{"formula": "TlHgIrF6", "sg": "P312", "xc": "ML-hybrid DFT (HSE06)", "estimated energy gap [eV]": 2.2}
{"formula": "KSr2Cr2F11", "sg": "I4/mmm", "xc": "ML-hybrid DFT (HSE06)", "estimated energy gap [eV]": 5.8}
{"formula": "NaSrYBr6", "sg": "P-31c", "xc": "ML-hybrid DFT (HSE06)", "estimated energy gap [eV]": 5.5}
{"formula": "CuScSnTeSe2", "sg": "Cmcm", "xc": "ML-hybrid DFT (HSE06)", "estimated energy gap [eV]": 0.9}